Estimates for ideal, clean interfaces

compound  theory  work of separation per unit area [J/m2]
Fm-3m PbS(100) on Fm-3m NiO(100)  estimated r2SCAN+rVV10  0.78